* AsCd2GaS2 (space group Cmc2_1): ML-DFT-HSE06 high-frequency dielectric constant ε∞ 6.7
* Bi4P6Se18 (space group R-3m): ML-DFT-r2SCAN orientation-averaged linear expansion coefficient α(300 K) 17 10⁻⁶/K